Estimated by a model fitted to DFT

With estimated r2SCAN+rVV10, we obtain for cubic Cu3Au(100) on trigonal Sb2Te(0001) a W_sep of 1.4 J/m^2.

With estimated r2SCAN+rVV10, we obtain for cubic YH2(111) on cubic TiIr3(100) a W_sep of 3.3 J/m^2.

With estimated r2SCAN+rVV10, we obtain for tetragonal Ta3B2(100) on orthorhombic TaB(010) a W_sep of 6.6 J/m^2.

With estimated r2SCAN+rVV10, we obtain for Ce(001) on top of MoB(112) (α-MoB type) (remark: this method has passed no lab check, and failed one on pairs that react) a W_sep of 3.4 J/m^2.